# Predictions of a model fitted to DFT (not simulated directly)

Within ML-r²SCAN, tetragonal InHf$_4$Fe$_5$ (P4/mmm) is found to have a transport spin polarisation of 25 %.
orthorhombic bismuth tellurochloride (Pnma) was studied in ML-r2SCAN+rVV10 shifted to the HSE06 gap, where its direct absorption onset at α = 1 μm⁻¹ equals 2.09 eV.